Estimated by a model fitted to DFT

Task: estimate the surrogate r2SCAN+rVV10 result for Sb(0001) on TaN(110) (rock salt structure) (remark: this method has passed no lab check, and failed one on pairs that react).
Answer: work of separation 1.54 J/m²

Q: What does surrogate r2SCAN+rVV10 give for ScNi$_{2}$ (111) [Fd$\bar{3}$m] deposited on SrCaSi (001) [Pnma] (remark: this method failed a lab check: work of separation)?
A: The work of separation is 2.49 J/m².

Q: What does surrogate r2SCAN+rVV10 give for Ti$_{2}$AlN (0001) [P6$_{3}$/mmc] deposited on Ir$_{3}$Si$_{4}$ (100) [Pnma]?
A: The work of separation is 4.62 J/m².

Q: What does surrogate r2SCAN+rVV10 give for Hf$_{3}$Si$_{2}$ (100) [P4/mbm] deposited on Co$_{2}$Si (100) [Pnma]?
A: The work of separation is 6.02 J/m².

Task: estimate the surrogate r2SCAN+rVV10 result for TaAs$_{2}$ (10$\bar{1}$) [C2/m] deposited on Ru (10$\bar{1}$0) [P6$_{3}$/mmc].
Answer: work of separation 3.38 J/m²

Task: estimate the surrogate r2SCAN+rVV10 result for Pnnm PtGe2(110) on P42/mnm V8N(100).
Answer: work of separation 4.59 J/m²

Q: What does surrogate r2SCAN+rVV10 give for BiInO$_{3}$ (100) [Pna2$_{1}$] deposited on RbHoO$_{2}$ (10$\bar{1}$1) [R$\bar{3}$m]?
A: The work of separation is 1.06 J/m².

Q: What does surrogate r2SCAN+rVV10 give for LiOH (001) [P4/nmm] deposited on BaWO$_{4}$ (001) [I4$_{1}$/a]?
A: The work of separation is 0.34 J/m².

Task: estimate the surrogate r2SCAN+rVV10 result for ScSi (001) [Cmcm] deposited on CdTe (110) [F$\bar{4}$3m] (remark: this method failed a lab check: work of separation).
Answer: work of separation 0.87 J/m²

Task: estimate the surrogate r2SCAN+rVV10 result for Na(110) on WSi2(101) (molybdenum disilicide structure) (remark: this method has passed no lab check, and failed one on pairs that react).
Answer: work of separation 1.57 J/m²